# Predictions of a model fitted to DFT for possibly hypothetical materials (not calculations)

- Mo3Si (100) on top of GaP (110): ML-r²SCAN+rVV10 (remark: this method failed a lab check) work of separation per unit area 2.6 J m-2
- CdSnP2 (100) on top of TiO2 (100) [P4_2/mnm]: ML-r²SCAN+rVV10 (remark: this method failed a lab check) work of separation per unit area 0.5 J m-2